Machine-learning estimates (not first-principles results)

We ran ML-r²SCAN+rVV10 on CaO (100) (Fm3̄m) on top of CaGe₂O₅ (101̄) (P1̄), fit 3 (remark: this method failed a lab check) and found that its interfacial work of separation is 1.15 J/m^2. We ran ML-r²SCAN+rVV10 on double-layer CrHCl (remark: this method failed a lab check) and found that its work of adhesion is 0.255 J/m^2.